Approximate values from a learned model for possibly hypothetical materials (not calculations):

non-crystalline silicon-arsenic-selenium (40 at.% Si, 32 at.% As and 28 at.% Se) was studied in ML-r²SCAN+rVV10 (remark: a learned potential made the glass), where its mean coordination number (MCN) equals 3.1. Within ML-r²SCAN+rVV10, orthorhombic InMgLuCa2Te5 [Cmmm] (at 300 K) is found to have a volumetric heat capacity at constant volume of 1.30 MJ/(m³ K). Within ML-hybrid DFT (HSE06), triclinic CdCaSrGe2O7 [P-1] is found to have a magnetization M of 0.000 Bohr magnetons per atom. Within ML-r²SCAN+SOC, trigonal CsAgPtI6 (cesium silver platinum iodide) [P312] is found to have a spin-orbit-induced spin splitting in the valence band of 59.04 meV.